Output of a DFT surrogate (not first-principles results).

ML-r2SCAN with HSE06 band edges run on Mo₃Ga/Si(111) Schottky contact, with segregated P (remark: this method failed a lab check) finished: electron barrier = 0.44 eV